# Machine-learning estimates

amorphous SiB₁.₂₉₄C₃.₂₃₅N₀.₃₅₃ (density 2.850 g/cm³) by ML-r2SCAN+rVV10 (remark: a learned potential made the glass) => Young's modulus 338 GPa
amorphous Hf78Ti16Ta6 oxide by ML-r2SCAN+rVV10 (remark: a learned potential made the glass) => Young's modulus 144 GPa
amorphous Cu64La27Al9 oxide by ML-r2SCAN+rVV10 (remark: a learned potential made the glass) => Young's modulus 77 GPa
amorphous Mg–Nb–Hf–Y–O (13.5 at.% Mg, 13.1 at.% Nb, 5.1 at.% Hf, 4.7 at.% Y and 63.6 at.% O) by ML-r2SCAN+rVV10 (remark: a learned potential made the glass) => Young's modulus 111 GPa
amorphous GeAsTeSe (atomic ratio Ge:As:Te:Se = 29:33:22:16) by ML-r2SCAN+rVV10 (remark: a learned potential made the glass) => Young's modulus 27 GPa
amorphous Sn–Ga–In–O (17.2 at.% Sn, 15 at.% Ga, 4.4 at.% In and 63.4 at.% O) by ML-r2SCAN+rVV10 (remark: a learned potential made the glass) => Young's modulus 127 GPa
amorphous W63Cu25Al12 by ML-r2SCAN (remark: a learned potential made the glass; the modulus is about 15% above a fully relaxed glass's) => Young's modulus 182 GPa
amorphous Ti–Na–Ga–O (23.3 at.% Ti, 8.9 at.% Na, 6.6 at.% Ga and 61.1 at.% O) by ML-r2SCAN+rVV10 (remark: a learned potential made the glass) => Young's modulus 93 GPa
amorphous Hf93Bi7 oxide by ML-r2SCAN+rVV10 (remark: a learned potential made the glass) => Young's modulus 143 GPa
amorphous Al–Ge–Sc–P–O (14.9 at.% Al, 10.8 at.% Ge, 10.1 at.% Sc, 1.5 at.% P and 62.8 at.% O) by ML-r2SCAN+rVV10 (remark: a learned potential made the glass) => Young's modulus 112 GPa
amorphous La–Nb–Zr–O (19.6 at.% La, 13.1 at.% Nb, 1.7 at.% Zr and 65.6 at.% O) by ML-r2SCAN+rVV10 (remark: a learned potential made the glass) => Young's modulus 80 GPa
amorphous Al59Zr26Hf10Y5 oxynitride with 47% N by ML-r2SCAN+rVV10 (remark: a learned potential made the glass) => Young's modulus 162 GPa
amorphous Mg–Zr–O (33.3 at.% Mg, 11.1 at.% Zr and 55.6 at.% O) by ML-r2SCAN+rVV10 (remark: a learned potential made the glass) => Young's modulus 130 GPa
amorphous GeTeSe (atomic ratio Ge:Te:Se = 41:44:15) by ML-r2SCAN+rVV10 (remark: a learned potential made the glass) => Young's modulus 24 GPa
amorphous TiWZr (atomic ratio Ti:W:Zr = 42:29:29) by ML-r2SCAN (remark: a learned potential made the glass; the modulus is about 15% above a fully relaxed glass's) => Young's modulus 92 GPa
amorphous W76Ti16Co8 by ML-r2SCAN (remark: a learned potential made the glass; the modulus is about 15% above a fully relaxed glass's) => Young's modulus 191 GPa
amorphous Ga32Ge39Te29 by ML-r2SCAN+rVV10 (remark: a learned potential made the glass) => Young's modulus 57 GPa
amorphous Ni55B16P29 (at.%) by ML-r2SCAN (remark: a learned potential made the glass; the modulus is about 15% above a fully relaxed glass's) => Young's modulus 132 GPa
amorphous C33H42Si20B5 at 2.623 g/cm³ by ML-r2SCAN+rVV10 (remark: a learned potential made the glass) => Young's modulus 249 GPa
amorphous Ta49Pb33Ti18 oxide by ML-r2SCAN+rVV10 (remark: a learned potential made the glass) => Young's modulus 61 GPa
amorphous Sn16P14Se47S23 by ML-r2SCAN+rVV10 (remark: a learned potential made the glass) => Young's modulus 17 GPa
amorphous Zr–W–O (15.9 at.% Zr, 13 at.% W and 71 at.% O) by ML-r2SCAN+rVV10 (remark: a learned potential made the glass) => Young's modulus 71 GPa
amorphous NbCNH (atomic ratio Nb:C:N:H = 58:7:6:29, density 2.339 g/cm³) by ML-r2SCAN+rVV10 (remark: a learned potential made the glass) => Young's modulus 185 GPa
amorphous Ti67C33 oxide by ML-r2SCAN+rVV10 (remark: a learned potential made the glass) => Young's modulus 83 GPa